Machine-learning estimates, not calculations

Within ML-estimated r2SCAN+rVV10, CaCd₂Sb₂(011̄1) [P3̄m1]/C(111) [Fd3̄m] is found to have a work of separation of 2.23 J/m².

Within ML-estimated r2SCAN+rVV10, ZnAl₂O₄(100) [Fd3̄m]/ThOS(001) [P4/nmm] is found to have a work of separation of 2.15 J/m².

Ir₂P(111) [Fm3̄m]/CdGeAs₂(110) [I4̄2d] was studied in ML-estimated r2SCAN+rVV10 (remark: this method failed a lab check: work of separation), where its work of separation equals 2.16 J/m².

Within ML-estimated r2SCAN+rVV10, Pm-3m PrMg(111) on Pm-3m VRh3(111) is found to have a work of separation of 3.42 J/m².

Within ML-estimated r2SCAN+rVV10, Ta₅Ge₃(110) [I4/mcm]/Os(101̄0) [P6₃/mmc] is found to have a work of separation of 5.51 J/m².

Within ML-estimated r2SCAN+rVV10, Ag(111) [Fm3̄m]/PrMg₂(111) [Fd3̄m] is found to have a work of separation of 1.83 J/m².

Sc₄C₃(110) [I4̄3d]/Gd₃NbO₇(100) [Cmcm] was studied in ML-estimated r2SCAN+rVV10, where its work of separation equals 3.28 J/m².

Within ML-estimated r2SCAN+rVV10, Pb(100) [Fm3̄m]/CuGaS₂(101) [I4̄2d] (remark: this method failed a lab check: work of separation) is found to have a work of separation of 0.61 J/m².

Within ML-estimated r2SCAN+rVV10, CoSn(202̄1) [P6/mmm]/B₆As(011̄2) [R3̄m] (remark: this method failed a lab check: work of separation) is found to have a work of separation of 2.79 J/m².

Within ML-estimated r2SCAN+rVV10, PdCu₃(110) [Pm3̄m]/VTc(111) [Pm3̄m] is found to have a work of separation of 4.37 J/m².

Im-3m V(100) on P4/mmm PdHg(101) was studied in ML-estimated r2SCAN+rVV10, where its work of separation equals 3.24 J/m².

Im-3m Cs(100) on Cmcm NiB(110) was studied in ML-estimated r2SCAN+rVV10, where its work of separation equals 0.99 J/m².

RbH(110) [Fm3̄m]/ScF₃(110) [Pm3̄m] was studied in ML-estimated r2SCAN+rVV10, where its work of separation equals 1.36 J/m².

Within ML-estimated r2SCAN+rVV10, TaN(101̄0) [P6̄m2]/RuTe₂(100) [Pa3̄] (remark: this method failed a lab check: work of separation) is found to have a work of separation of 0.64 J/m².

MgCl₂(0001) [P3̄m1]/TlBiS₂(0001) [R3̄m] was studied in ML-estimated r2SCAN+rVV10, where its work of separation equals 0.15 J/m².

Fm-3m SrF2(110) on I4/mcm BaTe2(112) was studied in ML-estimated r2SCAN+rVV10, where its work of separation equals 0.54 J/m².

Within ML-estimated r2SCAN+rVV10, the Ir(111)/Ga-terminated Ti₂GaC(0001) (211 MAX type) interface (remark: this method has passed no lab check, and failed one on pairs that react) is found to have a work of separation of 4.38 J/m².

Within ML-estimated r2SCAN+rVV10, F-43m CdS(110) on Fddd Sc2Te3(001) is found to have a work of separation of 0.96 J/m².

V₃Si(100) [Pm3̄n]/Cu₂MgSiSe₄(010) [Pmn2₁] was studied in ML-estimated r2SCAN+rVV10 (remark: this method failed a lab check: work of separation), where its work of separation equals 2 J/m².

the Au(001)/BaO(110) (rock salt type) interface was studied in ML-estimated r2SCAN+rVV10 (remark: this method failed a lab check: a work of adhesion's change between two substrates), where its work of separation equals 1.04 J/m².

Within ML-estimated r2SCAN+rVV10, TaO₂(110) [P4₂/mnm]/AgScSe₂(101̄2) [P3̄m1] (remark: this method failed a lab check: work of separation) is found to have a work of separation of 0.88 J/m².

ZrPtGe(100) [Pnma]/HfGe₂(010) [Cmcm] was studied in ML-estimated r2SCAN+rVV10, where its work of separation equals 3.69 J/m².

Within ML-estimated r2SCAN+rVV10, P21/m PbTi3O7(101) on F-43m BN(110) is found to have a work of separation of 0.87 J/m².

Within ML-estimated r2SCAN+rVV10, HfN(100) [Fm3̄m]/Sm(0001) [P6₃/mmc] is found to have a work of separation of 2.07 J/m².